Estimates for ideal, clean interfaces

We ran ML-r²SCAN+rVV10 on I-42d CuGaS2(110) on F-43m ScAuSn(110) and found that its work of separation is 1.29 J/m2.
When a hexagonal Ru(0001)/β-Mn-type Mo3Al2C(100) stack is calculated with ML-r²SCAN+rVV10, the work of separation is 4.62 J/m2.
We ran ML-r²SCAN+rVV10 on a hexagonal Ru(10-11)/hexagonal CuAlO2(11-20) stack (remark: this method failed a lab check: work of separation) and found that its work of separation is 1.91 J/m2.
We ran ML-r²SCAN+rVV10 on I41/amd Sn(110) on Fm-3m Na2Te(110) (remark: this method failed a lab check: work of separation) and found that its work of separation is 0.45 J/m2.
When a cubic HfRu(111)/cubic GaN(110) stack is calculated with ML-r²SCAN+rVV10 (remark: this method failed a lab check: work of separation), the work of separation is 2.88 J/m2.
When I4/mcm Cr5B3(001) on Fm-3m LaMg3(100) is calculated with ML-r²SCAN+rVV10, the work of separation is 3.12 J/m2.
When Fm-3m YH2(110) on Fd-3m LaMg2(110) is calculated with ML-r²SCAN+rVV10, the work of separation is 1.85 J/m2.
When a cubic Ge(110)/perovskite LaLuO3(100) stack is calculated with ML-r²SCAN+rVV10, the work of separation is 1.43 J/m2.
When a hexagonal SrPd5(0001)/hexagonal GaN(10-10) stack is calculated with ML-r²SCAN+rVV10 (remark: this method failed a lab check: work of separation), the work of separation is 2.55 J/m2.
We ran ML-r²SCAN+rVV10 on Fm-3m DyH2(111) on Cmcm Nb2B3(010) and found that its work of separation is 2.49 J/m2.
We ran ML-r²SCAN+rVV10 on Pnma Sb2S3(100) on I4/mmm BaO2(001) and found that its work of separation is 0.3 J/m2.
We ran ML-r²SCAN+rVV10 on a fcc Au(111)/tetragonal Ca2ZnN2(110) stack (remark: this method failed a lab check: work of separation) and found that its work of separation is 1.26 J/m2.